Estimates, from a fitted model

# ML-estimated elastic constant C11 [gigapascals]; ML-estimated bulk modulus [GPa]; ML-estimated highest phonon frequency [cm⁻¹]; ML-estimated melting temperature [K]
HgSm is 90 64 93.6 1466
WPt3Mn9 is 210 148 287 1771
DyV0.9Ta0.1O4 is 250 134 889 2087
SrNa2S2 is 72 39.0 237 1584
Cu0.96Pb0.04 is 170 134 258 1194
Mo3Sb3.08Te3.92 is 140 73 281 1429
SnCu2Fe is 150 123 223 1101
Na0.8Ag0.2F is 90 51 322 961
Co3Ge is 280 192 275 1351
La0.99Y1.01O3 is 250 142 605 2543
Cr2AgK3O8 is 53 34.1 935 927
Rb2AgBiCl6 is 43 26.8 276 760
Tb0.04Gd0.96 is 67 38.0 122 1495
Ba2MnO4 is 140 89 636 1761
PtPd3 is 270 219 217 1814
Al0.75In1.25Te3 is 37 25.3 345 999
Co0.92Fe0.08 is 250 180 277 1640
WTaV (Im-3m) is 330 235 284 2661
V0.72Cr0.28 is 280 182 315 1964
W0.95Mo0.05Se2 is 200 50.1 325 1616
Tl0.25Ga0.75 is 64 48.3 170 414
Ni0.2Mg0.8F2 (P4_2/mnm) is 150 101 556 1484
Mn1.93Ni0.5Fe0.47Ca0.12Al1.98Si3O12 is 310 178 1007 1690
CeFe2Si2 is 180 115 408 1730
Al3TiTbS8 is 90 59 483 1363
TaTiS is 250 151 404 2206
Zr0.97H0.03N0.91 is 522 231 542 3287
GdNi2Al2N is 240 142 528 1678
Ir0.16Mo0.84 (Fm-3m) is 460 290 277 2334
Ta3Li3Sr2B4S17 is 58 35.9 851 1186
Mg6Si2Ge is 120 54 283 1348